Estimates, from a fitted model

Columns: ML-estimated band gap energy [eV]; ML-estimated thermal conductivity λ [W/(m K)]; ML-estimated highest optical mode frequency [cm⁻¹]
CaKP, 1.7 2.8 260
S9Sb2Tl2Y2, 1.7 0.9 370
Lu0.34Tm0.66VO4, 3.6 6.2 910
BaAu1.25Ag0.75S2, 2.5 0.66 340
BaBe0.2Zn1.8Sb2, 0.21 1.3 300
Rb2Pt0.92Pd0.08Br6, 1.7 0.63 240
As2Cs2Ge, 1.3 1.0 300
FeGeS3, 1.7 3.1 430
Sr3Mn1.8Ge0.2O7, 1.5 2.3 710
Ba1.6Eu0.4As2Se5, 1.4 0.60 270
Tb4GaSbSe9, 1.5 0.63 260
Ba2ZrS1.2Se0.8Te2, 0.8 0.70 320
BiSe15Tl15Zr3, 1.1 0.28 220
CaI1.96Br0.04, 5.9 1.4 190
ordered CsTe0.5S1.5, 2.4 0.59 400
B3S8Tl7, 2.0 0.64 880